Estimates for ideal, clean interfaces

YPt₃(111) [Pm-3m] on SrMg(100) [Pm-3m]
functional: ML-estimated r²SCAN+rVV10
interface separation energy: 2.8 J/m^2

NiSb(10-11) [P6₃/mmc] on AuSn(0001) [P6₃/mmc]
functional: ML-estimated r²SCAN+rVV10
interface separation energy: 2.1 J/m^2

Fm-3m LiCl(100) on I-42m Cu2CdGeSe4(001)
functional: ML-estimated r²SCAN+rVV10
interface separation energy: 0.2 J/m^2

Ta(110) [Im-3m] on BaAgSb(0001) [P6₃/mmc]
functional: ML-estimated r²SCAN+rVV10
remark: this method failed a lab check: work of separation
interface separation energy: 0.7 J/m^2

Ti₃Al(0001) [P6₃/mmc] on BiO₂(100) [C2/c]
functional: ML-estimated r²SCAN+rVV10
remark: this method failed a lab check: work of separation
interface separation energy: 6.7 J/m^2

Pmc21 AlInN2(100) [wurtzite (11-20)] on Ibam SiS2(010)
functional: ML-estimated r²SCAN+rVV10
interface separation energy: 0.5 J/m^2

P63/mmc Ti2GaC(10-10) on I41/amd ScVO4(100)
functional: ML-estimated r²SCAN+rVV10
remark: this method failed a lab check: work of separation
interface separation energy: 1.2 J/m^2

Fm-3m NbC(100) on C2/m Lu2Si2O7(010)
functional: ML-estimated r²SCAN+rVV10
remark: this method failed a lab check: work of separation
interface separation energy: 1.3 J/m^2